Provenance: each value below was estimated by a machine-learned model emulating the named method, and none was calculated or measured. Some random noise has been added.

Estimated segregation energy for an interstitial Pd atom sitting between the a-HfO2 film and the Si3Ge (001) surface (remark: an idealized interface; a learned potential made the glass) (ML-predicted DFT-r2SCAN): about -0.6 eV.
Modelling As at a site normally held by Si at the Si (100) face beneath a layer of Mg (remark: an idealized interface) with ML-predicted DFT-r2SCAN, one finds that the interfacial dopant segregation energy is about -0.49 eV.
For the segregation energy (negative when the best interface site is more stable than a site inside the semiconductor) of a substitutional Sn atom at the interface of Si (110) with an overlayer of ZrSi2 (remark: an idealized interface), ML-predicted DFT-r2SCAN yields -0.5 eV.
Our ML-predicted DFT-r2SCAN estimate of the dopant segregation energy (best interface site relative to the semiconductor interior, negative if the interface is preferred) for Zn on the Si sublattice at the Sb/Si (111) interface (remark: an idealized interface) is -0.8 eV.
For reference, the ML-predicted DFT-r2SCAN segregation energy (energy change on moving the dopant from inside the semiconductor to its most stable interface site) for a single N atom replacing Ge at the interface of Ge (100) with an overlayer of HfSi2 (remark: an idealized interface) is about -3.77 eV.
The segregation energy (final minus initial energy as the dopant leaves the semiconductor interior for the best interface site) obtained with ML-predicted DFT-r2SCAN for interstitial Pd sitting between the a-Ga2O3 film and the Ge (100) surface (remark: an idealized interface; a learned potential made the glass) is 0.15 eV.
Method: ML-predicted DFT-r2SCAN; property: interfacial dopant segregation energy; structure: Ca5Si3 on Ge (111) with Zn at a site normally held by Ge at the interface (remark: an idealized interface); value: -0.86 eV.
The short answer is that the ML-predicted DFT-r2SCAN segregation energy per dopant atom for an interface between Tm and SiGe (110) containing the Sn_Si substitutional defect (remark: an idealized interface) is about -0.4 eV.
With the ML-predicted DFT-r2SCAN functional, the dopant segregation energy (positive if the dopant prefers the semiconductor interior to every interface site) for Sn at a site normally held by Ge located at the Ge (110)/Cu boundary (remark: an idealized interface) works out to -0.2 eV.
